crystal & symmetry & method & bulk resistivity times mean free path along the axis where the product is largest [×10⁻¹⁶ Ω m²] \\
\hline
tetragonal F$_2$CaRh$_4$Sb$_3$ & No. 115 & ML-r²SCAN & 67 \\
orthorhombic Fe$_2$Cu$_3$Pt$_3$ & No. 47 & ML-r²SCAN & 18.5 \\
rhombohedral TaCrN$_2$ & No. 166 & ML-r²SCAN & 35.0 \\
tetragonal Mg$_{10}$AuSb$_5$ & No. 97 & ML-r²SCAN & 115 \\